Estimates, from a fitted model

Columns: ML-estimated band gap [electron-volts]; ML-estimated bulk modulus [gigapascals]; ML-estimated highest phonon frequency [cm^-1]
La0.3Tb0.7VO4 3.39, 117, 888
Na<sub>0.8</sub>Ag<sub>0.2</sub>CdSb (Pnma) 0.65, 33.2, 179
Lu0.17Tm0.83AsO4 5.60, 146, 909
CeNbS<sub>4</sub> 1.39, 71, 398
AlInO<sub>3</sub> (P6<sub>1</sub>) 4.26, 204, 746
Cu<sub>0.5</sub>Na<sub>1.5</sub>GaAlS<sub>4</sub> 2.96, 42.9, 493
Cu2ZnSnSSe3 1.17, 63, 313
BeSe<sub>0.02</sub>S<sub>0.98</sub> 4.25, 105, 606
La<sub>4</sub>S<sub>3</sub>O<sub>4</sub> (Amm2) 2.74, 87, 503
In7.77Bi18.23O38 2.72, 80, 634
Ce<sub>3</sub>Sb<sub>4</sub>Pt<sub>3</sub> 0.17, 97, 194
CdInAlTe<sub>4</sub> 1.78, 29.8, 306
K<sub>2</sub>Ag<sub>0.1</sub>Na<sub>0.9</sub>GeSe<sub>4</sub> 2.28, 18.5, 309
GeSe<sub>0.3</sub>Te<sub>0.7</sub> 0.63, 37.7, 168
V<sub>2</sub>S<sub>2</sub>O<sub>9</sub> 2.49, 43.8, 1174
RbIF<sub>2</sub> 2.99, 17.5, 389